Surrogate-model predictions

surrogate HSE06 gives Ga occupying one Si site as a nearest neighbour of a single Ca atom replacing Si in α-quartz SiO2 in P3221 a binding energy of the complex formed via Ca_Si(0) + Ga_Si(0) → Ca_Si–Ga_Si(0) of 1.98 eV.

ML-estimated HSE06 gives P occupying one Ge site in the first coordination shell of Se occupying one Ge site in zinc-blende SiGe in F-43m (an ordered alloy) an association energy for P_Ge(+1) + Se_Ge(0) → P_Ge–Se_Ge(+1) of 0.31 eV.

surrogate HSE06 gives interstitial F next to interstitial vanadium (V, which isn't a vacancy) in zinc-blende CdTe in F-43m a binding energy (> 0 is attractive) for F_i′ + vanadium_i•• -> (F_i–vanadium_i)• of 0.81 eV.

surrogate HSE06 gives Be on Hf's site next to Ca on Hf's site in monoclinic HfO2 a E_B (neutral) of 1.64 eV.

ML-predicted HSE06 gives interstitial Cu next to interstitial Si in silicon a binding energy of the neutral pair of 1.43 eV.

ML-HSE06 predicts that a complex of Ca substituting for Zr and a Fe interstitial in ZrSiO4 in I41/amd has a pair binding energy (Ca_Zr(-1) + Fe_i(+3) → Ca_Zr–Fe_i(+2)) of 2.41 eV.

ML-estimated HSE06 gives an As atom occupying a Hf site paired with a S_O substitution in HfSiO4 in I41/amd a E_B (neutral) of 1.31 eV.

ML-HSE06 gives a complex of a Ba_Si substitution and Y replacing a Si atom in β-Si3N4 in P63/m an energy lowering upon pairing, Ba_Si(0) + Y_Si(-1) → Ba_Si–Y_Si(-1) of 0.97 eV.

ML-predicted HSE06 gives the C_i-N_i pair in wurtzite ZnO a binding energy (positive if they attract) (between neutral defects) of 2.27 eV.

estimated HSE06 gives a nearest-neighbor pair of Ti substituting for Mg and a Ti_Mg substitution in rock-salt MgO a binding energy for all-neutral constituents of 0.35 eV.

ML-predicted HSE06 predicts that interstitial Be next to interstitial Ga in β-Ga2O3 has an equilibrium binding energy at the host's own trapped hole's level of -1.47 eV.

ML-estimated HSE06 predicts that one Sr atom in place of a host Mo atom and one Na atom in place of a host Mo atom on neighbouring sites in bulk 2H-MoS2 has a binding energy of the -1 complex of 1.9 eV.

estimated HSE06 predicts that Cr at an interstitial site as a nearest neighbour of interstitial Ni in wurtzite GaN in P63mc has a neutral binding energy of 0.65 eV.

ML-predicted HSE06 gives the Ca_Zr-Li_Hf complex in Hf0.5Zr0.5O2 in hafnia's polar orthorhombic form, with Hf and Zr in alternate (001) planes an energy lowering upon pairing, Ca_Zr(-2) + Li_Hf(0) → Ca_Zr–Li_Hf(-2) of 0.94 eV.

ML-predicted HSE06 predicts that germanium in place of one zirconium atom next to phosphorus on the zirconium site in monoclinic ZrO2 has a charge-conserving binding energy for Ge_Zr(-2) + P_Zr(+1) → Ge_Zr–P_Zr(-1) of 0.95 eV.

ML-predicted HSE06 gives a nearest-neighbor pair of a hydrogen interstitial and carbon substituting for oxygen in rutile TiO2 a binding energy associated with C_O(0) + H_i(+1) → C_O–H_i(+1) of 0.81 eV.

surrogate HSE06 predicts that the As_C-Bi_Si pair in 4H-SiC in P63mc has a fixed-charge binding energy for As_C(+1) + Bi_Si(+1) → As_C–Bi_Si(+2) of -0.71 eV.

ML-predicted HSE06 predicts that carbon in place of one oxygen atom next to fluorine replacing an oxygen atom in tetragonal rutile SnO2 has an energy gain upon C_O(+6) + F_O(+1) → C_O–F_O(+7) of -1.66 eV.

ML-predicted HSE06 gives Mn at a Ga site beside La in place of one Ga atom in zinc-blende GaAs in F-43m a binding energy (positive if they attract) (La_Ga(0) + Mn_Ga(0) → La_Ga–Mn_Ga(0)) of 0.2 eV.

ML-predicted HSE06 predicts that a complex of substitutional Mo on the Al sublattice and interstitial Co in wurtzite AlN in P63mc has a binding energy (positive if they attract) (Mo_Al(+2) + Co_i(+2) → Mo_Al–Co_i(+4)) of -1.61 eV.

ML-estimated HSE06 gives Ag replacing an Al atom next to a Cl_O substitution in alpha-Al2O3 in R-3c an energy lowering upon pairing, Ag_Al(-2) + Cl_O(+1) → Ag_Al–Cl_O(-1) of 1.67 eV.

ML-predicted HSE06 predicts that substitutional Ti on the La site next to a single Al atom replacing La in hexagonal La2O3 has a binding energy of the complex formed via Al_La(+1) + Ti_La(+1) → Al_La–Ti_La(+2) of 0.15 eV.

estimated HSE06 predicts that a nearest-neighbor pair of scandium replacing a cerium atom and rhenium in place of one cerium atom in ceria (CeO2) in Fm-3m has a binding energy (attraction positive) for Re_Ce(-2) + Sc_Ce(-1) → Re_Ce–Sc_Ce(-3) of 0.02 eV.

ML-predicted HSE06 predicts that one K atom in place of a host Ge atom directly beside a vacancy on the Ge sublattice in Ge-I has a charge-conserving binding energy for K_Ge(-1) + v_Ge(-1) → K_Ge–v_Ge(-2) of 3.39 eV.

estimated HSE06 gives Zr on In's site next to interstitial N in bixbyite In2O3 a reaction energy gain for Zr_In(+1) + N_i(-1) → Zr_In–N_i(0) of 1.06 eV.

estimated HSE06 predicts that a single Hf atom replacing Sn as a nearest neighbour of the Zn_Sn substitutional defect in litharge-type SnO has a charge-conserving binding energy for Hf_Sn(0) + Zn_Sn(0) → Hf_Sn–Zn_Sn(0) of 0.12 eV.

ML-estimated HSE06 gives the Be_Ga-C_i complex in zinc-blende GaP in F-43m an energy released by the reaction Be_Ga(-1) + C_i(+1) → Be_Ga–C_i(0) of 1.32 eV.